Calculated results with some random noise added

Formula  System  Theory  Remark  (-1/-3) level's depth below the conduction band minimum [eV]
monoclinic Ga<sub>2</sub>O<sub>3</sub>  S<sub>O</sub>–Va<sub>Ga</sub>  approximate HSE06  S_O–v_Ga can rearrange into a lower defect  1.19